Estimated by a model fitted to DFT

* β-Si3N4, complex of Ti at a Si site and Ti replacing a Si atom: ML-estimated HSE06 energy gain upon Ti_Si(0) + Ti_Si(0) → Ti_Si–Ti_Si(0) 0.09 eV
* wurtzite ZnO (P63mc), copper atom at an interstitial site beside a zinc vacancy: ML-estimated HSE06 binding energy (positive if they attract) (v_Zn(-2) + Cu_i(+1) → v_Zn–Cu_i(-1)) 2.68 eV
* θ-Al2O3, Fe substituting for Al with a single Mn interstitial as its nearest neighbour: estimated HSE06 binding energy for Fe_Al(0) + Mn_i(+3) → Fe_Al–Mn_i(+3) 0.11 eV
* zinc-blende ZnS, Mo(i)(+4): surrogate r2SCAN migration enthalpy 1.5 eV
* rock-salt ZrN, B(N) diffusing via V(N): surrogate r2SCAN kinetic barrier to long-range diffusion 4.17 eV
* fluorite CaF2, Re_Ca–V_Ca pair with charge -2: surrogate r2SCAN long-range migration barrier 2.44 eV
* monoclinic HfO2 (P21/c), Na_Hf-Na_i complex: surrogate HSE06 (remark: shallow levels aren't counted) ε(+1/0) measured down from the conduction band edge 5.11 eV
* silicon, extra, interstitial K atom next to a N_i interstitial: ML-HSE06 binding energy (positive if they attract) (K_i(+1) + N_i(+1) → K_i–N_i(+2)) 0.27 eV
* tetragonal SrTiO3, one Ga atom in place of a host Ti atom next to Zr substituting for Ti: surrogate HSE06 pair binding energy at total charge +1 0.04 eV
* zinc-blende BAs, interstitial Sb in charge state +1: estimated HSE06 migration enthalpy 1.78 eV
* c-In2O3, complex of substitutional Be on the In sublattice and Na substituting for In: ML-predicted HSE06 (remark: shallow levels aren't counted) +1/0 level, VBM-referenced 0.67 eV
* Ga2O3 (C2/m), interstitial Mn diffusion, β-phase, charge 0: ML-r2SCAN kinetic barrier to long-range diffusion 0.11 eV
* wurtzite AlN, +2 state of the Hf interstitial: ML-predicted HSE06 activation energy for migration 2.05 eV
* 4H-SiC, beryllium at a silicon site next to germanium substituting for carbon: ML-estimated HSE06 complex binding energy, Be_Si(0) + Ge_C(+1) + h⁺ → Be_Si–Ge_C(+2) 2.58 eV
* α-quartz SiO2, Li_Si substitution beside substitutional As on the Si sublattice: ML-estimated HSE06 binding energy (positive if they attract) (As_Si(+1) + Li_Si(-2) → As_Si–Li_Si(-1)) 2.68 eV
* InGaZnO4 (P2/m), Cd_Ga-P_Zn pair, an ordered alloy: ML-predicted HSE06 binding energy with the Fermi level at the valence band's top 0.45 eV
* wurtzite GaN, diffusing Ge interstitials carrying total charge 0: estimated r2SCAN kinetic barrier to long-range diffusion 1.11 eV
* monoclinic ZrO2, indium on the zirconium site next to a sodium interstitial: estimated HSE06 binding energy at E_F = the conduction band's bottom 0.35 eV
* quartz-type GeO2, first-neighbour pair formed by Cd occupying one Ge site and substitutional Fe on the Ge site: surrogate HSE06 binding energy (positive if they attract) (Cd_Ge(-1) + Fe_Ge(0) → Cd_Ge–Fe_Ge(-1)) 0.95 eV
* HfZrO4 (Pc), first-neighbour pair formed by the N_O substitutional defect and Re occupying one Hf site, an ordered alloy: estimated HSE06 binding energy of the complex formed via N_O(-1) + Re_Hf(-4) → N_O–Re_Hf(-5) -0.52 eV
* ZnTe (F-43m), nearest-neighbor pair of a F interstitial and a Si_Zn substitution: ML-predicted HSE06 energy released by the reaction Si_Zn(+2) + F_i(-1) → Si_Zn–F_i(+1) 0.93 eV
* GaSb (F-43m), interstitial Lu in the +3 charge state, zinc-blende: ML-estimated HSE06 kinetic barrier to long-range diffusion 1.43 eV
* rhombohedral LaAlO3, interstitial Au atoms [+1]: ML-predicted HSE06 rate-limiting migration barrier 1.2 eV
* bulk hexagonal BN, interstitial Cu next to interstitial O: estimated HSE06 energy gain upon Cu_i(+2) + O_i(0) → Cu_i–O_i(+2) 0.63 eV